# Surrogate-model predictions for real and hypothetical materials

ML-r2SCAN predicts that tetragonal Pt₅Ni₄Co in P4/mmm, tetragonal has a reflectivity at 650 nm of 70.3 %. ML-r2SCAN predicts that orthorhombic Zn₉Y₃Ge₂ in Immm, orthorhombic has a reflectivity at 650 nm of 58.5 %. ML-r2SCAN gives orthorhombic Sn₄Ag₂Zn₈Zr₆Y₅ in Amm2, orthorhombic a reflectivity at 650 nm of 51.7 %. ML-r2SCAN predicts that orthorhombic Os₃Rh₇B₂ in Cmmm, orthorhombic has a reflectivity at 650 nm of 74.1 %. ML-r2SCAN predicts that tetragonal GaZn₂Ba in P4/nmm, tetragonal has a reflectivity at 650 nm of 57.0 %. ML-r2SCAN+rVV10 gives monoclinic Bi₂Ag₂Nb in P2₁/m, monoclinic a reflectivity at 650 nm of 54.5 %. ML-r2SCAN predicts that tetragonal CoInAl₂ in P4̄m2, tetragonal has a reflectivity at 650 nm of 55.0 %. ML-r2SCAN predicts that Ag6RuCu2 in P-62m has a reflectivity at 650 nm of 69.8 %. ML-r2SCAN predicts that orthorhombic RhNbGa₁₄ in Cmmm, orthorhombic has a reflectivity at 650 nm of 70.6 %. ML-r2SCAN gives orthorhombic Ga₂CuNb₃ in Cmmm, orthorhombic a reflectivity at 650 nm of 52.3 %. ML-r2SCAN predicts that Ga3In in P3221 has a reflectivity at 650 nm of 85.0 %. ML-r2SCAN predicts that tetragonal Sn₃Pd₄Hf in I4/mmm, tetragonal has a reflectivity at 650 nm of 62.3 %. ML-r2SCAN gives Ti5Cr4Fe in Fmmm a reflectivity at 650 nm of 50.8 %. ML-r2SCAN+rVV10 predicts that orthorhombic Cu₄TeSe₂ in Cmcm, orthorhombic has a reflectivity at 650 nm of 26.6 %. ML-r2SCAN predicts that orthorhombic AlNiMg₄La₂ in Amm2, orthorhombic has a reflectivity at 650 nm of 63.6 %. ML-r2SCAN predicts that V2CrAl in P4/mmm has a reflectivity at 650 nm of 54.4 %. ML-r2SCAN predicts that orthorhombic Mo₂NiCoNb₂ in Pma2, orthorhombic has a reflectivity at 650 nm of 62.3 %. ML-r2SCAN gives monoclinic Ru₂Y₂CGe₂ in C2/m, monoclinic a reflectivity at 650 nm of 45.5 %. ML-r2SCAN gives Pd2InGa in P4/mmm a reflectivity at 650 nm of 54.1 %. ML-r2SCAN predicts that rhombohedral GaIn₆Ca in R3, rhombohedral has a reflectivity at 650 nm of 84.7 %. ML-r2SCAN predicts that monoclinic Ag₂GaAlMg₂Ge₄ in C2/m, monoclinic has a reflectivity at 650 nm of 58.4 %. ML-r2SCAN gives trigonal Cu₆RhIn₂ in P3̄m1, trigonal a reflectivity at 650 nm of 65.9 %. ML-r2SCAN predicts that Sc3Ir2Al7 in R-3m has a reflectivity at 650 nm of 50.3 %. ML-r2SCAN predicts that tetragonal Pd₃RhLa₂Si₄ in P4̄m2, tetragonal has a reflectivity at 650 nm of 51.6 %. ML-r2SCAN+rVV10 predicts that Y6Ge2SbSe3 in C2/m has a reflectivity at 650 nm of 36.6 %. ML-r2SCAN gives hexagonal Pd₇Sc₃Sb₂ in P6₃/mmc, hexagonal a reflectivity at 650 nm of 55.9 %. ML-r2SCAN gives rhombohedral In₇MgBa₁₂ in R3̄, rhombohedral a reflectivity at 650 nm of 53.6 %. ML-r2SCAN gives tetragonal In₂ZnLa₃ in P4/mmm, tetragonal a reflectivity at 650 nm of 59.1 %. ML-r2SCAN gives rhombohedral Rh₃Ir₆SnZn₆Y₃La₆ in R3̄m, rhombohedral a reflectivity at 650 nm of 54.8 %. ML-r2SCAN predicts that tetragonal CuTmSb₂ in P4/nmm, tetragonal has a reflectivity at 650 nm of 50.0 %. ML-r2SCAN predicts that trigonal Si₂Hg₅B₄Pd₂Rh₁₀ in P3, trigonal has a reflectivity at 650 nm of 54.5 %. ML-r2SCAN predicts that cubic Cu₄GaZr in F4̄3m, cubic has a reflectivity at 650 nm of 70.3 %.